Estimates from a network trained on simulations for possibly hypothetical materials:

When a zinc vacancy defect in Zn2CdAs2 [I41/acd] is calculated with ML-r2SCAN+rVV10 with HSE06 band edges (remark: further charges may be stable), the transition level ε(−1/0) measured from the VBM is 0.0 eV.
When Pd3K4Cs2C6 [P1] is calculated with ML-r²SCAN, the predicted band gap is 1.6 eV.
When a-La–Y–Zr–Si–O (14.9 at.% La, 14.1 at.% Y, 5 at.% Zr, 4.2 at.% Si and 61.8 at.% O) is calculated with ML-r2SCAN+rVV10 (remark: a learned potential made the glass), the elastic modulus (E) is 96 GPa.
We ran ML-r2SCAN+rVV10 on ZrAg2Rb2Se2S2 [C2] and found that its modulus of elasticity in shear is 11 GPa.
We ran ML-r2SCAN+rVV10 with HSE06 band edges on Os(0001) on BaO(001) (rock salt structure) and found that its Φ_Bn is 2.0 eV.
When La on Hg's site in AgCuHgSiSe4 [I-4] (in the growth that favours it most) is calculated with ML-r2SCAN with HSE06 band edges (remark: further charges may be stable), the midgap formation energy is 1.1 eV.
We ran ML-HSE on AlSe2H [Pc] and found that its predicted band gap is 3.5 eV.
When amorphous Si15Te85 is calculated with ML-r2SCAN+rVV10 (remark: a learned potential made the glass), the formation energy E_f is 0.1 eV atom⁻¹.
When amorphous Si71Ni29 oxide is calculated with ML-r²SCAN (remark: a learned potential made the glass), the DC dielectric constant is 5.0.
When amorphous Ga48Ge14P38 is calculated with ML-r²SCAN (remark: a learned potential made the glass), the DC dielectric constant is 17.
We ran ML-HSE on Al8As7P [F-43m] and found that its predicted band gap is 2.1 eV.
When MgY2Se4 spinel is calculated with ML-r2SCAN and r2SCAN+rVV10, the electronic part of the relative permittivity (ε_el) is 5.7.
We ran ML-r²SCAN on a neutral N vacancy in Sc19Y13N32 [R32] (N-rich) and found that its E_form is 1.8 eV.
When In2ZnGeN4 [Pna21] is calculated with ML-r²SCAN, the isotope-pure κ_ph at room temperature, averaged over directions (BTE, r2SCAN) is 39 W/m-K.
We ran ML-r2SCAN with HSE06 band edges on an oxygen vacancy defect in yttrium orthoniobate [C2/c] (remark: further charges may be stable) and found that its transition level ε(−1/0) measured from the VBM is 4.7 eV.
When the Ir3RuO8 (001) surface [Immm] is calculated with ML-RPBE, the H adsorption energy (RPBE) is -1.1 eV.
When cubic BaF2 (110) on an InSe (0001) (P63/mmc) substrate is calculated with ML-r2SCAN+rVV10 with HSE06 band edges, the VBM of BaF2 relative to InSe is -2.8 eV.
We ran ML-r2SCAN+rVV10 on SnNbDy7Ba21O10 [Immm] (remark: 4f levels left out) and found that its predicted band gap is 0.0 eV.
When (B4P5H20)(BF4) [P1] is calculated with ML-r²SCAN, the formation energy per atom is -0.6 eV atom⁻¹.
We ran ML-HSE06 on a learned potential's paths on Vac(Cl) migration in Cl2MgGaS4 [I-4] (ion charge: 1, path: the easiest) and found that its activation energy for migration is 0.8 eV.
We ran ML-PBE0 on Sn3Al2Hf3K3F27 [P21/c] (remark: without LO-TO splitting) and found that its ω_max(Γ) is 704 cm-1.
When LiCrO6As [P21] is calculated with ML-r²SCAN, the hole eff. mass is 9 m_0.
When interstitial tellurium in Y6Nd6TeSeO24 [P21/m] (defect formation energy minimized over growth conditions) is calculated with ML-r2SCAN+rVV10 with HSE06 band edges (remark: further charges may be stable), the midgap formation energy is 5.3 eV.
When Ni(001) on Mg2SiO4(100) (olivine structure) is calculated with ML-r2SCAN+rVV10 with HSE06 band edges, the Φ_Bn is 3.3 eV.